Estimates for ideal, clean interfaces

Within ML-r2SCAN+rVV10, an orthorhombic BaZnOS(010)/rhombohedral LaCuO2(01-12) stack is found to have a work of separation (WoS) of 0.99 J m⁻². Within ML-r2SCAN+rVV10, a cubic HfB12(100)/cubic Nb3Sn(100) stack is found to have a work of separation (WoS) of 5.02 J m⁻². a W(100) [Pm-3n]/hexagonal Ti(0001) stack was studied in ML-r2SCAN+rVV10, where its work of separation (WoS) equals 5.42 J m⁻². Within ML-r2SCAN+rVV10, R32 Ni3S2(10-11) on Cmcm Fe3Al2Si4(010) is found to have a work of separation (WoS) of 1.92 J m⁻². Pt3Sn(111) on KBr(110) (rock salt structure) was studied in ML-r2SCAN+rVV10 (remark: this method failed a lab check: a work of adhesion's change between two substrates), where its interfacial cleavage energy equals 0.55 J m⁻². Cmcm ZrSi2(010) on Pm-3m LuPd(110) was studied in ML-r2SCAN+rVV10, where its work of separation (WoS) equals 3.16 J m⁻². a cubic Rb2O(111)/orthorhombic RuAl2(001) stack was studied in ML-r2SCAN+rVV10, where its work of separation (WoS) equals 0.54 J m⁻². P42/mnm CoF2(100) on Fm-3m CeO2(110) was studied in ML-r2SCAN+rVV10, where its work of separation (WoS) equals 0.67 J m⁻². a hexagonal NbSi2(10-10)/cubic SrF2(110) stack was studied in ML-r2SCAN+rVV10 (remark: this method failed a lab check: work of separation), where its work of separation (WoS) equals 0.89 J m⁻². Within ML-r2SCAN+rVV10, a rhombohedral Y2C(10-14)/cubic Ti3AlC(100) stack is found to have a work of separation (WoS) of 2.24 J m⁻². a cubic HfRu(111)/cubic Ir(111) stack was studied in ML-r2SCAN+rVV10, where its work of separation (WoS) equals 4.88 J m⁻². Within ML-r2SCAN+rVV10, a cubic YB6(110)/tetragonal AlInAs2(112) [zincblende (110)] stack (remark: this method failed a lab check: work of separation) is found to have a work of separation (WoS) of 1.58 J m⁻². Within ML-r2SCAN+rVV10, Cmcm CaSO4(010) on Fm-3m ScN(100) is found to have a work of separation (WoS) of 0.74 J m⁻². a monoclinic Cu2SiSe3(010)/cubic PbTiO3(110) stack was studied in ML-r2SCAN+rVV10, where its work of separation (WoS) equals 1.44 J m⁻². Within ML-r2SCAN+rVV10, a rhombohedral BaSiF6(11-20)/orthorhombic Te2SO7(010) stack is found to have a work of separation (WoS) of 0.19 J m⁻². Within ML-r2SCAN+rVV10, a cubic MgPd(110)/cubic TmAu(110) stack is found to have a work of separation (WoS) of 2.32 J m⁻². CuAu(101) deposited on polar orthorhombic hafnia-structured HfO2(110) was studied in ML-r2SCAN+rVV10 (remark: this method failed a lab check: a work of adhesion's change between two substrates), where its interfacial cleavage energy equals 1.24 J m⁻². Within ML-r2SCAN+rVV10, a cubic Ta(100)/tetragonal CaMoO4(101) stack (remark: this method failed a lab check: work of separation) is found to have a work of separation (WoS) of 2.25 J m⁻². Within ML-r2SCAN+rVV10, a cubic NdPt2(111)/orthorhombic Co2Si(001) stack is found to have a work of separation (WoS) of 3.54 J m⁻². Within ML-r2SCAN+rVV10, a cubic PaAs(100)/cubic HoTe(100) stack is found to have a work of separation (WoS) of 1.14 J m⁻². Within ML-r2SCAN+rVV10, Cmcm ScGe(001) on Pm-3n Nb3Sn(111) is found to have a work of separation (WoS) of 2.83 J m⁻². a tetragonal TiAlN2(001) [rock salt (100)]/cubic Ca3PN(100) stack was studied in ML-r2SCAN+rVV10 (remark: this method failed a lab check: work of separation), where its work of separation (WoS) equals 1.43 J m⁻². Within ML-r2SCAN+rVV10, a tetragonal NbPd3(101)/cubic ZnS(110) stack (remark: this method failed a lab check: work of separation) is found to have a work of separation (WoS) of 2 J m⁻². a TiSi2(001) [Fddd]/orthorhombic CaAg(010) stack was studied in ML-r2SCAN+rVV10, where its work of separation (WoS) equals 1.56 J m⁻².